These calculated values have been blurred a little, so none is exact

The zinc-zinc pair (Zn<sub>Ga</sub>–Zn<sub>Ga</sub>) in InGaZnO<sub>4</sub> (IGZO) in P2/m (modeled as an ordered alloy) was studied in approximate HSE06, where its (0/1-) defect level above the top of the valence band equals 0.66 eV.
The aluminum-vacancy pair (Al<sub>Si</sub>–V<sub>O</sub>) in hafnon (hafnium silicate) was studied in approximate HSE06, where its (1-/2-) defect level above the top of the valence band equals 6.53 eV.
Within approximate HSE06, the magnesium-tin pair (Mg<sub>C</sub>–Sn<sub>C</sub>) in C (carbon) in Fd-3m is found to have a (0/1-) defect level above the top of the valence band of 4.73 eV.
Within approximate HSE06, S on Si's site next to Sn on Si's site in diamond cubic Si in Fd-3m is found to have a (1+/0) defect level above the top of the valence band of 1.41 eV.